Within ML-r2SCAN, Cu3ScO6 in No. 65 is found to have a T_MFA of 238 K.
Sc3B5Bi in P-6m2 was studied in ML-r2SCAN, where its unscreened plasma energy (minimum over polarisation directions) equals 2.8 eV.